crystal; symmetry; method; average sound velocity [km s⁻¹]
KTl2B3H4F8; Pna21; ML-DFT-r2SCAN; 1.35
rhombohedral FeMg2PO6; R3; ML-r2SCAN+U; 5.54
LaNiIrTi; R3m; ML-DFT-r2SCAN; 2.11
rhombohedral VSe (vanadium selenide); R-3m; ML-r2SCAN+rVV10; 2.55
tetragonal ScHfRu2 intermetallic; P4/mmm; ML-DFT-r2SCAN; 3.21
monoclinic Nb3Co2Ga4 intermetallic; C2/m; ML-DFT-r2SCAN; 3.62
triclinic BiIn2Sc3Hf2O13; P-1; ML-DFT-r2SCAN; 3.69
PdCo2Ir; P4/mmm; ML-DFT-r2SCAN; 2.95
monoclinic C2H3N; P2_1/c; ML-DFT-r2SCAN; 2.24
TaNbCrMn; F-43m; ML-DFT-r2SCAN; 3.17
rhombohedral CaSc3Ga3Cu4Ge2Pd3; R-3m; ML-DFT-r2SCAN; 2.86
trigonal ZnOHI; P3_1; ML-DFT-r2SCAN; 1.66
rhombohedral Tb2FeCo3 intermetallic; R-3m; ML-DFT-r2SCAN; 1.94
CaSn(PO4)2; C2/m; ML-DFT-r2SCAN; 4.07
Ti2Ni9Si; R-3m; ML-DFT-r2SCAN; 3.97
orthorhombic SmIrGa4 intermetallic; Cmcm; ML-DFT-r2SCAN; 2.53
monoclinic CaY4Ir intermetallic; C2/m; ML-DFT-r2SCAN; 2.29
cubic ScGeCo2; Fm-3m; ML-DFT-r2SCAN; 3.79
monoclinic Sc2Ta3C5 (scandium tantalum carbide); C2/m; ML-DFT-r2SCAN; 5.02
La18Sb6P4Ir3Ru3; P4/mmm; ML-r2SCAN+rVV10; 2.41
tetragonal Ca3ZnGa2 intermetallic; P4/mmm; ML-DFT-r2SCAN; 2.99
monoclinic CuAu2Ga4 intermetallic; C2/m; ML-DFT-r2SCAN; 1.76
Cr2NiPtRh4; R-3m; ML-DFT-r2SCAN; 3.47
tetragonal Co2Cr2Li3TeO10; P-4; ML-r2SCAN+U; 3.91